Neural-network predictions

Mg2P2Se6 in R-3, Sb on Se's site, in the growth that favours it most
functional: ML-r2SCAN+rVV10 with HSE06 band edges
remark: further charges may be stable
formation energy with the Fermi level at midgap: 1.99 eV

TiFe2Ga2 in #127
functional: ML-r2SCAN
estimated band gap Eg: 0.00 eV

monolayer PtSe2 on ZrSiTe
functional: ML-r2SCAN+rVV10
work per unit area to rigidly separate the interface: 0.27 J m-2

Hf7Ta14TiV2O56 in P1
functional: ML-r2SCAN
formation energy: -3.23 eV/atom

Ac2Pd2O5 in P42/m
functional: ML-r2SCAN
orientation-averaged linear expansion coefficient α(300 K): 8.4 ppm/K

TbCoY6I12 in #148
functional: ML-r2SCAN+rVV10
shear modulus of elasticity: 14.2 GPa

Te15SeO48 in #148
functional: ML-r2SCAN
isotope-pure κph at T = 300 K, averaged over directions (BTE, r2SCAN): 29.9 W/(m K)

Ga2SbP in #122, P self-interstitial
functional: ML-HSE06
remark: further charges may be stable
transition level ε(0/+) measured from the VBM: 0.41 eV

W2Si3O12 in Cccm, F on O's site, in the growth that favours it most
functional: ML-r2SCAN with HSE06 band edges
remark: further charges may be stable
formation energy with the Fermi level at midgap: -0.63 eV

amorphous Si34Zr33Hf27Ti6 oxide
functional: ML-r2SCAN+rVV10
remark: a learned potential made the glass
formation energy per atom: -3.39 eV/atom

bismuth-germanium-phosphorus-tellurium glass (12 at.% Bi, 16 at.% Ge, 5 at.% P and 67 at.% Te)
functional: ML-r2SCAN+rVV10
remark: a learned potential made the glass
ρ: 5.63 g/cc

Ta2O5 in #51
functional: ML-r2SCAN
CBM effective mass: 0.63 m0

Nb2H7NSe in #9
functional: ML-r2SCAN+rVV10
effective mass (holes): 1.65 m0

MgTa2O4 in #5
functional: ML-r2SCAN
CBM effective mass: 1.58 m0

Ga-Ba-O glass (cation ratio Ga:Ba = 70:30)
functional: ML-r2SCAN+rVV10
remark: a learned potential made the glass
ρ: 5.12 g/cc

arsenic-selenium-sulfur glass (26 at.% As, 61 at.% Se and 13 at.% S)
functional: an ML model of a learned potential
ρ: 3.95 g/cc